Predictions of a model fitted to DFT for possibly hypothetical materials (not first-principles results)

When YZnCu4 (F-43m, cubic) is calculated with ML-r²SCAN, the intrinsic resistivity at 300 K is 19 μΩ cm. We ran ML-r2SCAN+rVV10 with HSE06 band edges on the interface between palladium (111) and Ca-terminated calcium zirconate (010) (orthorhombic perovskite type) and found that its n-type SBH is 2.7 eV.